Product: Ba(OH)₂·H₂O
ML-estimated ΔH_f: -1.60 eV/atom

Product: Pr₂Cu₂O₅
ML-estimated ΔH_f: -2.38 eV/atom

Product: ScI₃Cl₆
ML-estimated ΔH_f: -1.05 eV/atom

Product: AlSe2
ML-estimated ΔH_f: -0.91 eV/atom

Product: La₂Fe₃F₁₅
ML-estimated ΔH_f: -3.26 eV/atom

Product: LiSi₅
ML-estimated ΔH_f: -0.01 eV/atom

Product: Nb₀.₈Ta₀.₂N₁.₀₆
ML-estimated ΔH_f: -1.32 eV/atom

Product: InN3O4F4
ML-estimated ΔH_f: -0.92 eV/atom